trigonal MgBe₂N₂(0001) grown on tetragonal SrCu₂O₂(100) was studied in ML-r²SCAN+rVV10 with HSE06 band edges, where its valence offset (film less substrate) equals 0.02 eV.
orthorhombic BiF₃(101) grown on monoclinic Ta₂O₅(100) was studied in ML-r²SCAN+rVV10 with HSE06 band edges, where its valence offset (film less substrate) equals -0.90 eV.